Estimated by a model fitted to DFT

Formula & Symmetry & System & Method & Remark & Result \\
\hline
HfO2 & Pca21 & K on Hf's site next to Sc on Hf's site & ML-predicted HSE06 & shallow levels aren't counted & transition level below conduction band (-1/-2) 4.77 eV \\
SiC & - & +2 state of Mg_Si–V_Si pair, 4H & estimated HSE06 & - & migration enthalpy 5.1 eV \\